| Compound | Theory | Remark | W_sep [J/m²] |
|---|---|---|---|
| Pd(111) on C-ended MoC(0001) (tungsten carbide structure) | ML-r2SCAN+rVV10 | this method failed a lab check | 4.9 |
| Sn(100)/Sc-terminated ScB2(0001) (aluminium diboride structure) | ML-r2SCAN+rVV10 | this method failed a lab check | 2.7 |
| Rh(001)/Ta2O5(110) (B-type pentoxide structure) | ML-r2SCAN+rVV10 | this method failed a lab check | 1.5 |
| Bi(0001)/Hf-terminated SrHfO3(101) (orthorhombic perovskite structure) | ML-r2SCAN+rVV10 | this method failed a lab check | 0.5 |
| Ce(001) on Ta-ended TaN(0001) (ε-TaN structure) | ML-r2SCAN+rVV10 | this method failed a lab check | 4.0 |
| V(110)/BaF2(111) (fluorite structure) | ML-r2SCAN+rVV10 | this method failed a lab check | 0.8 |
| Rh(001) on VN(001) (rock salt structure) | ML-r2SCAN+rVV10 | this method failed a lab check | 3.0 |
| Ag(111)/NaTaO3(001) (orthorhombic perovskite structure) | ML-r2SCAN+rVV10 | this method failed a lab check | 0.6 |
| Sb(0001)/B-terminated W2B(001) (CuAl2 structure) | ML-r2SCAN+rVV10 | this method failed a lab check | 1.1 |
| CuPd(110) on Zr-ended ZrB2(0001) (aluminium diboride structure) | ML-r2SCAN+rVV10 | this method failed a lab check | 4.7 |
| CoAl(110)/NiSi2(110) (fluorite structure) | ML-r2SCAN+rVV10 | this method failed a lab check | 3.4 |
| Os(0001) on TaB(111) (CrB structure) | ML-r2SCAN+rVV10 | this method failed a lab check | 5.5 |